The numbers that follow are not calculations or measurements: all are machine-learned estimates of what the specified method would give. Some random noise has been added.

Density functional theory with estimated hybrid DFT (HSE06) puts the complex binding energy (isolated defects minus complex) for neutral pair from neutral constituents for the Ni–Mo complex (Ni_Ge–Mo_i) in tetragonal germania at 5.5 eV.
The estimated hybrid DFT (HSE06) result for the E_bind (neutral pair from neutral constituents, isolated defects minus complex) of a complex of substitutional Al and substitutional Ga in diamond (C) is 1.07 eV.
Checked the estimated hybrid DFT (HSE06) Eb (neutral pair from neutral constituents, positive means attraction) for a Si-on-O substitution complexed with a Ta-on-Ga substitution (SiO–TaGa) in beta-Ga₂O₃ and got about 0.28 eV.
Estimated hybrid DFT (HSE06) pair binding energy for neutral defects (isolated defects minus complex) for Cl on C's site next to Ga on Si's site in 4H-SiC (P63mc): 4.1 eV.
Estimated hybrid DFT (HSE06) | a Be(Cu)-Ge(Cu) pair in cuprite red copper oxide | E_bind for neutral defects (energy cost of separating the pair) | 1.01 eV
Note that the estimated hybrid DFT (HSE06) complex binding energy (neutral defects, > 0 is attractive) for the Au-Cd pair (Au_i–Cd_Zn) in cubic zinc telluride is about 0.20 eV.
For the Pd-Nb pair (Pd_i–Nb_i) in anatase TiO2 (I41/amd), the association energy for neutral defects (positive if bound) at the estimated hybrid DFT (HSE06) level of theory is about 0.81 eV.
[estimated hybrid DFT (HSE06)] The neutral-pair binding energy for an extra H atom on the monolayer and the Zr_Mo substitutional defect on neighbouring sites in ML MoSe<sub>2</sub> is 2.1 eV.
The estimated hybrid DFT (HSE06) prediction for the association energy (positive if bound) for neutral pair from neutral constituents of a Na-on-Al substitution adjacent to a Br-on-As substitution in AlAs is 3.55 eV.
The estimated hybrid DFT (HSE06) result for the pairing energy (neutral defects, > 0 is attractive) of the Au interstitial adjacent to Pd on the Mg site in MgO is 5.5 eV.
For the binding energy of the complex for neutral pair from neutral constituents (energy released on pairing) for a defect pair of P substituting for O and Ta in an interstitial position (P_O–Ta_i) in GaInO4Zn (P2/m, an ordered alloy), the estimated hybrid DFT (HSE06) value is 3.1 eV.
Our estimated hybrid DFT (HSE06) estimate of the binding energy Eb (positive means attraction) for neutral defects for the (O_P–Au_i) defect complex in ZB InP is 1.1 eV.
The binding energy (positive if they attract) (between neutral defects) obtained with estimated hybrid DFT (HSE06) for an Oᵢ-Si_{P} pair in zinc-blende indium monophosphide (F4̄3m, no. 216) is 0.78 eV.
For the pairing energy for neutral pair from neutral constituents (positive means attraction) of the rhenium-chlorine pair (Re_Zn–Cl_O) in wurtzite ZnO (P6₃mc), estimated hybrid DFT (HSE06) yields about 0.5 eV.
Going by estimated hybrid DFT (HSE06), the binding energy of the complex (positive if bound) for neutral defects for vanadium at an interstitial site neighboring an oxygen vacancy in cubic scandium oxide should be about 1.1 eV.
Evaluating the binding energy (cost of moving the two defects far apart, all species neutral) for the Sc-on-Te substitution directly beside an added Cl atom on top of the layer in ML MoTe<sub>2</sub> with estimated hybrid DFT (HSE06) gives 3.0 eV.
